Machine-learning estimates, not calculations

Within ML-estimated HSE06, Ge in place of one Si atom paired with a Pd_Si substitution in silicon is found to have a binding energy (positive if they attract) (Ge_Si(0) + Pd_Si(0) → Ge_Si–Pd_Si(0)) of 0.1 eV. Within ML-predicted r2SCAN, the +1 state of diffusing Al interstitials in monoclinic HfO2 is found to have a migration barrier of 2.65 eV. Substitutional Br on the O site and a single O interstitial on neighbouring sites in alpha-quartz SiO2 was studied in estimated HSE06 (remark: shallow levels aren't counted), where its +1/0 level, VBM-referenced equals 2.07 eV. Within ML-predicted HSE06, Zr on Ga's site next to interstitial F in wurtzite GaN is found to have a charge-neutral pair binding energy of 3.56 eV.